Estimates, from a fitted model

Table. ML-estimated average atomic volume [Å^3].
C2SeNCl2F: 19.8
Fe7Sb10F8O18: 15.1
LiNdO2: 12.9
tetragonal CeAl2GeRu2 (P4/mmm): 17.6
LiCsMoZnO5: 16.0
cubic Rb1.5K0.5NaCrF6 (Fm-3m): 15.3
Sb4RuMg: 23
Ce4MgNiSe4O22: 14.3
NH4ScOF3: 9.6
ZrIrGa: 17.0
Ce4Mn2P5: 21
SrMn2Sn2: 25
SrCu7Sn6: 18.8
Er2Pd12As7: 16.3
RbAgCrO4: 17.3
LiAlVO4(OH): 10.0